{"formula": "YPdAs2", "sg": "P4/nmm", "xc": "ML-DFT-PBEsol", "shear modulus [GPa]": 40.1}
{"formula": "ZrAu2Pt", "sg": "P4/mmm", "case": "(110) surface", "xc": "ML-DFT (r2SCAN)", "work function φ [eV]": 4.53}
{"formula": "Mg2Pd3Au", "sg": "P4/mmm", "xc": "ML-DFT (r2SCAN)", "bare plasma frequency ωpl [eV]": 5.89}
{"formula": "(1 1 0)-oriented Mn3VIr2O surface", "sg": "Fd-3m", "xc": "ML-DFT (r2SCAN)", "specific surface energy [J/m2]": 2.00}
{"formula": "AlSe2S3", "sg": "Pmm2", "xc": "ML-r²SCAN+rVV10", "shear modulus [GPa]": 14.5}
{"formula": "Cs6Rb2HfSnO8", "sg": "Pc", "xc": "ML-DFT (r2SCAN)", "formation energy per atom [eV per atom]": -1.94}
{"formula": "ScTa3(AsO4)6", "sg": "R3", "xc": "ML-hybrid DFT (HSE06)", "electronic contribution to the dielectric constant": 3.08}
{"formula": "LaIr2GeSi", "sg": "I4mm", "xc": "ML-DFT (r2SCAN)", "ρ(300 K) [micro-ohm cm]": 18.7}